Estimates, from a fitted model

# ML-estimated electron affinity EA [electron volts]; ML-estimated highest optical phonon frequency [cm⁻¹]
cesium cadmium triiodide is 2.70 150
zinc cadmium oxide Zn0.78Cd0.22O is 4.50 570
TeH5CCl3N2 is 3.42 3200
Ag3As0.26Sb0.74S3 is 3.68 350
H2PbO4S4N4 is 3.27 2500
cubic calcium barium selenide Ca0.95Ba0.05Se (space group Fm-3m, #225) is 2.37 200
Rb9In2B3S12 is 1.74 920
BaLaSbAsAg is 2.53 180
RbNdSm2SnS7 is 3.20 360
Li0.1Zn0.9Ge1.7Ga0.3N3 is 3.90 820
Se7ZnZr3 is 4.51 270
BaCu2GeTe4 (space group P31) is 4.04 230
Cs1.91K0.09AgBiBr6 is 3.75 180
SiS is 4.26 540
CaRb2GeSe4 is 2.78 310
Cd1.4Sn0.6N2 (space group P63mc) is 4.48 670
CH5N2SnCl3 is 3.41 3000
Zn1.71Ge0.29N2 is 3.92 780
AlO is 2.42 710
SmO2 is 1.66 710
europium thallium tin hydride Eu2TlSnH7 is 2.56 1400
strontium europium cobalt selenide SrEuCo2Se4 is 3.78 260
niobium tin iodide NbSn3I11 is 4.10 190
cubic CH6NMnCl3 (space group Pm-3m, #221) is 2.52 2600
cesium lithium antimonide Cs2.82Li0.18Sb is 0.83 190
Sr2Mg7P6 is 2.69 330
CdF4C4S4N6 is 3.62 2000
orthorhombic scandium silver telluride ScAgTe2 (space group Pnma, #62) is 4.42 220
MnZnSe2 is 3.76 230
Ca3.3Tb0.7Bi3 is 3.10 200
thallium lead trichloride is 2.79 190